Estimates, from a fitted model

# ML-estimated smallest direct gap [electronvolts]
NiP₃Si₃ (P2₁, no. 4), 1.34
Si₂SeO, 2.43
K₃NdAs₂, 1.54
BiClSe, 1.74
N₂RhC₂, 3.91
Cs₄CdP₂, 1.57
BaHoCuSe₃, 2.14
Nb3GeO6, 1.19
FeS4Si4, 1.37
K₃AsSe₄, 2.18
(SnH₃OH₃)₃Bi₂Cl₉, 3.85
C11H19BrO4 (P1), 5.44
Mn₂NiS₃, 1.52
Eu₃Ag₂Sn₂Te₈, 1.23
In6PbS10 (P3221), 2.49
(SiH₃OH₃)₃S₂I₉, 3.78
KSe (dipotassium diselenide), 2.24
La₃Re₂S₃Br₃Cl₈, 2.12
Tl₂Nd₂SO₃, 2.57
Nb₃TlAg₄Se₁₁, 0.94
SnSe₀.₅₅S₀.₄₅, 1.09
Sn4TeS3, 0.74
Cs₂AgBiI₀.₈₅Cl₅.₁₅, 3.12
AgS8Tl5, 1.44
AuPtC₂, 1.36
Cd₀.₅₇Mn₀.₄₃Te, 1.91
NiGa₂Se₄, 1.17
CsBaPS₄, 3.86
Tb₄MgV₃O₁₂, 1.71
Zn₀.₇₉Bi₀.₂₁O, 2.81
V2CoS0.3O5.7, 2.27
GeS₀.₀₈Se₀.₉₂, 1.23